Surrogate-model predictions

At the ML-HSE06 level, one N atom in an interstitial position next to Sc occupying one Hf site in polar orthorhombic HfO2 (Pca21) shows an energy gain upon Sc_Hf(-1) + N_i(+2) → Sc_Hf–N_i(+1) of 0.74 eV.
At the ML-HSE06 level, O on the As site next to Ti at a Ga site in In0.5Ga0.5As, with In and Ga in alternate (001) planes (the real alloy is mostly random) shows a binding energy (positive if they attract) (Fermi level at the valence band's top) of -0.13 eV.
According to estimated HSE06, a complex of Ta on the Ga sublattice and one Al atom in place of a host Ga atom at nearest-neighbour separation in wurtzite GaN (P63mc) has a reaction energy gain for Al_Ga(0) + Ta_Ga(+1) → Al_Ga–Ta_Ga(+1) of 0.03 eV.
According to estimated HSE06, Lu on Al's site next to P on Al's site in zinc-blende AlAs (remark: shallow levels aren't counted) has a charge transition level (+2/+1) below the conduction band minimum of 1 eV.